Estimated by a model fitted to DFT

[ML-estimated r²SCAN+rVV10] NaErS₂(0001)/YOF(0001): work of separation = 0.31 J/m²
[ML-estimated r²SCAN+rVV10] Nb₃Sn(110)/LaGa₂(0001): work of separation = 3.9 J/m²
[ML-estimated r²SCAN+rVV10] WC(101̄0)/MgAu(110): work of separation = 2.35 J/m²
[ML-estimated r²SCAN+rVV10] OsAl₂(001)/TiO₂(100) [P4₂/mnm]: work of separation = 1.74 J/m²
[ML-estimated r²SCAN+rVV10] TiAlN₂(110) [rock salt (100)]/NdGa₂(101̄2): work of separation = 1.62 J/m²
[ML-estimated r²SCAN+rVV10] Ti(0001)/CaS(100) (remark: this method failed a lab check: work of separation): work of separation = 1.28 J/m²
[ML-estimated r²SCAN+rVV10] Fe₃C(010)/Ni₃P(101): work of separation = 4.49 J/m²
[ML-estimated r²SCAN+rVV10] Pm-3m KZnF3(100) on Fd-3m C(100): work of separation = 0.87 J/m²
[ML-estimated r²SCAN+rVV10] Pnma PdSi(101) on I4/mcm SrS2(001) (remark: this method failed a lab check: work of separation): work of separation = 1.45 J/m²
[ML-estimated r²SCAN+rVV10] Pnnm FeAs2(010) on P-3m1 La2O3(0001): work of separation = 0.64 J/m²
[ML-estimated r²SCAN+rVV10] ZnGeAs₂(100)/monoclinic Al₂O₃(100): work of separation = 0.25 J/m²
[ML-estimated r²SCAN+rVV10] Nb₃Si(100)/PtCoO₂(0001): work of separation = 6.05 J/m²
[ML-estimated r²SCAN+rVV10] Ti(0001) in contact with OsO₂(110) (remark: this method has passed no lab check, and failed one on pairs that react): work of separation = 6.44 J/m²
[ML-estimated r²SCAN+rVV10] ScAl₃(110)/Li(100): work of separation = 1.65 J/m²
[ML-estimated r²SCAN+rVV10] R-3m Y2C(10-14) on Cmce CoGe2(111): work of separation = 2.59 J/m²
[ML-estimated r²SCAN+rVV10] Pt(001) in contact with Na₂O(111) (remark: this method failed a lab check: a work of adhesion's change between two substrates): work of separation = 0.84 J/m²
[ML-estimated r²SCAN+rVV10] Pm-3m ScAl3(100) on C2/m CuAl(11-2): work of separation = 2.7 J/m²
[ML-estimated r²SCAN+rVV10] SrNbO₃(101)/ZrAl₃(001): work of separation = 2.51 J/m²
[ML-estimated r²SCAN+rVV10] AuZn(110)/Nb(110): work of separation = 3.52 J/m²
[ML-estimated r²SCAN+rVV10] Ti₂AlC(0001)/Sc₂O₂S(0001) (remark: this method failed a lab check: work of separation): work of separation = 2.25 J/m²
[ML-estimated r²SCAN+rVV10] TiH₂(112)/In₂Ge₂O₇(110) (remark: this method failed a lab check: work of separation): work of separation = 1.99 J/m²
[ML-estimated r²SCAN+rVV10] Pt(001) in contact with NbC(001) (remark: this method has passed no lab check, and failed one on pairs that react): work of separation = 3.46 J/m²
[ML-estimated r²SCAN+rVV10] Al₃Sc(111) in contact with Ta-terminated tungsten carbide-type TaN(101̄2) (remark: this method has passed no lab check, and failed one on pairs that react): work of separation = 3.1 J/m²
[ML-estimated r²SCAN+rVV10] ZnSnF₆(011̄2)/cubic C(110): work of separation = 0.5 J/m²
[ML-estimated r²SCAN+rVV10] TiH₂(101)/SrAg₅(0001): work of separation = 1.5 J/m²
[ML-estimated r²SCAN+rVV10] AgAuF₄(100)/NaN₃(011̄2): work of separation = 0.57 J/m²
[ML-estimated r²SCAN+rVV10] NiAl(110) on Si3N4(0001) (α-silicon nitride structure) (remark: this method failed its lab check): work of separation = 1.82 J/m²
[ML-estimated r²SCAN+rVV10] Cu₂ZnGeSe₄(103)/SnNb₂O₆(100): work of separation = 0.38 J/m²
[ML-estimated r²SCAN+rVV10] NiSi(011)/LaSF(101) (remark: this method failed a lab check: work of separation): work of separation = 1.07 J/m²
[ML-estimated r²SCAN+rVV10] Nb₃Te₄(101̄0)/Cu₂ZnGeS₄(001) (remark: this method failed a lab check: work of separation): work of separation = 0.92 J/m²
[ML-estimated r²SCAN+rVV10] SrHg(111)/Bi₂Se₃(0001) (remark: this method failed a lab check: work of separation): work of separation = 1.36 J/m²
[ML-estimated r²SCAN+rVV10] ThN(111)/BP(110) (remark: this method failed a lab check: work of separation): work of separation = 3.19 J/m²